Estimates, from a fitted model

# ML-estimated elastic constant c11 [GPa]; ML-estimated highest phonon frequency [meV]
Al2Fe3 is 210 45
hexagonal K3LaMo2Se9 (space group P63/mmc) is 43 44
Rb2AgScBr6 is 39 29
tetragonal TaOs (space group P4/nmm) is 450 20
Cu2VAl is 170 39
NiPbF4 is 120 60
Ag4C is 140 69
TaVMo is 340 38